compound  space group  functional  result
MgV₂I₆  #12  ML-r2SCAN+U+rVV10 shifted to the HSE06 gap  predicted onset above band gap 0.266 eV
Y₂MnIrC  #123  ML-r2SCAN  interband ε2 (1 eV) 25.5